Q: What does ML-r2SCAN+rVV10 give for Cs2OsBr5I (C2/m, No. 12)?
A: The conduction-band effective mass is 9.1 m₀.

Task: estimate the ML-r2SCAN result for BaCaTcSnO6 (Pm, No. 6).
Answer: conduction-band effective mass 1.42 m₀

Task: estimate the ML-r2SCAN, without spin-orbit coupling, over all directions result for KY3Mn3In4S11 (P-1, No. 2).
Answer: conduction-band effective mass 1.93 m₀

Q: What does ML-r2SCAN+rVV10 give for LiGdTeSe (P1, No. 1)?
A: The conduction-band effective mass is 0.94 m₀.

Task: estimate the ML-r2SCAN+rVV10 result for C15H15MnN4O5 (P-1).
Answer: conduction-band effective mass 8.0 m₀

Task: estimate the ML-r2SCAN result for Ba2CrSbO6 (P63/mmc, No. 194).
Answer: conduction-band effective mass 0.87 m₀

Task: estimate the ML-r2SCAN result for Sr2AuSb (Fm-3m, No. 225).
Answer: conduction-band effective mass 0.173 m₀

Task: estimate the ML-r2SCAN+U result for BaLu2CoO5 (Pnma).
Answer: conduction-band effective mass 7.9 m₀